Please note that all values here are machine-learned estimates of the indicated method's results, not actual calculations or measurements. Some random noise has been added.

ML-DFT (r2SCAN) puts the relaxed film-substrate work of separation for Na(110) on LaAlO3(10-10) with S at 6.4 atoms per nm² between them (remark: not checked against measurements) at 0.5 J/m².
If you need the work of separation (relaxed separated slabs minus the joined interface, per unit area, with the impurity on its preferred side) for an interface holding H impurities at 7.0e14 cm⁻² between In(101) and VC(001) (remark: not checked against measurements), ML-DFT (r2SCAN) gives 0.3 J/m².
The entry for the Cu(111)/VB(101) boundary decorated with a sheet density of 1.3e15 F atoms per cm² (remark: not checked against measurements) records the ML-DFT (r2SCAN) separation energy per unit area (after relaxation, impurity kept on the side that minimizes the energy) as about 0.4 J/m².
As for the Ag(111)/Pd2Si(10-11) junction incorporating 12.9 atoms/nm² of C (remark: not checked against measurements), the relaxed work of separation with ML-DFT (r2SCAN) comes out at 0.9 J/m².
For reference, the ML-r2SCAN+rVV10 relaxed work of separation for the Pb(111)/B-terminated TaB2(0001) junction incorporating O impurities at 1.3e15 cm⁻² (remark: this method has passed no lab check, and failed one on pairs that react) is 1.9 J/m².
If you need the relaxed adhesion energy (work per area to split the interface, minimized over which surface keeps the impurity) for the Ta(110)/BeO(11-20) interface with 0.94 ML of P (remark: this method failed a lab check: a work of adhesion's change between two substrates), ML-r2SCAN+rVV10 gives 0.3 J/m².
At the ML-DFT (r2SCAN) level, the relaxed separation work for the Cr(110)/Ta2C(01-12) stack with 0.42 ML of F between the layers (remark: not checked against measurements) is about 1.6 J/m².
At the ML-r2SCAN+rVV10 level, the film-substrate work of separation (including relaxation, with the impurity remaining on the surface where it is more stable) for the Ti(0001)-on-LaScO3(010) interface carrying 13.2 O atoms per square nanometre (remark: this method failed a lab check: a work of adhesion's change between two substrates) is about 2.04 J/m².
